Values estimated by a neural network (not first-principles results).

trigonal AgCoCrF6 (space group P-31c) was studied in ML-DFT-HSE06, where its predicted band-gap energy equals 4.3 eV.
Within ML-DFT-HSE06, monoclinic Na2Lu2Al2TeO10 (space group P21/c) is found to have a predicted band-gap energy of 4.9 eV.
Within ML-DFT-HSE06, triclinic Ca3PtV12O32 (space group P1) is found to have a predicted band-gap energy of 2.0 eV.
Within ML-DD-r²SCANH with spin-orbit coupling, tetragonal cadmium indium sulfide (space group P-42m) is found to have a predicted band-gap energy of 2.8 eV.
RbLaMgBr6 (space group P-31c) was studied in ML-DFT-HSE06, where its predicted band-gap energy equals 5.6 eV.
Tb2AlPtO6 (space group R3) was studied in ML-DFT-HSE06 (remark: 4f levels left out), where its predicted band-gap energy equals 2.4 eV.
Within ML-DFT-HSE06, Na2TiO3 (space group R-3c) is found to have a predicted band-gap energy of 5.1 eV.
Within ML-GW (G₀W₀@HSE06), Ge2CdSnTe3S (space group Cm) is found to have a predicted band-gap energy of 0.9 eV.
BaSr2O3 (space group Fddd) was studied in ML-DFT-HSE06, where its predicted band-gap energy equals 4.2 eV.
orthorhombic KNaThTe3 (space group Cmcm) was studied in ML-DFT-HSE06, where its predicted band-gap energy equals 2.3 eV.
Within ML-DFT-HSE06, orthorhombic Sb2GeO5 (space group Cmcm) is found to have a predicted band-gap energy of 3.0 eV.
Within ML-HSE06+D3, orthorhombic AgPS2 (space group Pnma) is found to have a predicted band-gap energy of 1.9 eV.